| formula | method | interfacial energy γ [J/m2] |
|---|---|---|
| Ti3Ga on top of CdZnTe2(001) | ML-r2SCAN | 0.39 |
| Hf2Pd on top of AlP(001) | ML-r2SCAN | 0.43 |
| Ta on AlGaSb2(110) | ML-r2SCAN | 0.78 |
| La2Sn5 on top of diamond(001) | ML-r2SCAN | 4.10 |
| CaAu5 on CdZnTe2(001) | ML-r2SCAN | -0.10 |
| Ti3Ga on GaAs(110) | ML-r2SCAN | 0.28 |
| ScSi on top of InGaP2(110) | ML-r2SCAN | -0.29 |
| YTe on top of Si(111) | ML-r2SCAN | 0.31 |
| ScCu on top of Si(111), with interfacial Be | ML-r2SCAN | -0.39 |
| TaSi2 on top of diamond(110) | ML-r2SCAN | 4.23 |
| Ni on top of 3C-SiC(001) | ML-r2SCAN | 1.28 |
| V3Sn on top of CdZnTe2(001) | ML-r2SCAN | 0.94 |
| Ni2Ge on top of GaN(0001) | ML-r2SCAN | 1.69 |
| Mo2C on top of InGaP2(001) | ML-r2SCAN | 1.19 |
| Gd3Si5 on diamond(111) | ML-r2SCAN | 2.94 |
| LaGe on top of AlGaAs2(110) | ML-r2SCAN | -0.40 |
| NbZn3 on CdSe(10-10) | ML-r2SCAN | 0.81 |
| TiAl2 on top of GaAs(001) | ML-r2SCAN | 0.86 |
| Zr2Si on top of AlP(110) | ML-r2SCAN | 0.69 |
| WB2 on top of Ga2AsSb(001) | ML-r2SCAN | 1.73 |
| LaNi5 on top of BP(001) | ML-r2SCAN | 0.34 |
| YS on top of AlGaN2(10-10) | ML-r2SCAN | 0.35 |
| PdSn4 on top of CdSe(10-10) | ML-r2SCAN | 0.45 |
| ErGa2 on top of H-terminated diamond(110) | ML-r2SCAN | 0.32 |
| ScAs on top of CdSe(000-1) | ML-r2SCAN | -0.30 |
| Au3Cu on top of H-terminated diamond(110) | ML-r2SCAN | -0.12 |
| Nb3Ga on 4H-SiC(0001) | ML-r2SCAN | 1.47 |
| ScCu on top of InGaAs2(110) | ML-r2SCAN | -1.10 |
| HfRh on GaN(10-10) | ML-r2SCAN | -0.08 |
| Hf5Si3 on top of Si(001), with interfacial P | ML-r2SCAN | 0.80 |
| LaB6 on top of ZnTe(001) | ML-r2SCAN | 0.86 |
| ScCu on top of α-Ga2O3(0001) | ML-r2SCAN | -5.41 |